The numbers that follow are not calculations or measurements: all are machine-learned estimates of what the specified method would give. Some random noise has been added.

The ML-estimated r2SCAN prediction for the segregation energy (energy change on moving the dopant from inside the semiconductor to its most stable interface site) of one molybdenum atom in an interstitial position at the Ti2Ga3/Si (111) interface (remark: an idealized interface) is -1.9 eV.
Property: binding energy E_b (> 0 is attractive) for neutral pair from neutral constituents; system: a vacancy of Al next to Fe on Al's site in rhombohedral LaAlO3 (R-3c); ML-estimated HSE06 value: about 0.56 eV.
When the Pd_Si–As_Si pair in zincblende Si0.5Ge0.5 (#216, ordered alloy) is treated with ML-estimated HSE06, the association energy (positive = bound) for neutral pair from neutral constituents is about 1.4 eV.
The value we adopt for the ML-estimated r2SCAN segregation energy (energy change on moving the dopant from inside the semiconductor to its most stable interface site) of a substitutional arsenic atom at the SiGe (001) face beneath a layer of Yb3Si5 (remark: an idealized interface) is -1.9 eV.
System: the amorphous SiO1.22N0.52/Si (001) interface with sodium at an interstitial site (remark: an idealized interface; a learned potential made the glass); functional: ML-estimated r2SCAN; segregation energy (dopant energy at the best interface site minus that inside the semiconductor): -3.3 eV.
When As on Si's site next to Ba on Ge's site in zinc-blende SiGe (F-43m, an ordered alloy) is treated with ML-estimated HSE06, the pairing energy (neutral defects, positive = bound) is about 2.04 eV.
For a single nickel interstitial at the interface between Y and Si (110) (remark: an idealized interface), ML-estimated r2SCAN gives the segregation energy (final minus initial energy as the dopant leaves the semiconductor interior for the best interface site) as -1.4 eV.
